# Values estimated by a neural network for known or invented materials

When Hf at infinite dilution in tetragonal Sn in I4₁/amd is calculated with ML-DFT-r2SCAN, the dissolution energy from the elemental solute is 0.7 eV.
When the crystalline WZrN₂/amorphous ZrO₂ interface is calculated with ML-DFT-r2SCAN (remark: a learned potential made the glass), the rigid work of separation is 1.7 J m-2.